Predictions of a model fitted to DFT for possibly hypothetical materials

Task: estimate the ML-r2SCAN+rVV10 result for monoclinic PbSr5Te6 (space group C2/m).
Answer: electron effective mass 0.37 electron masses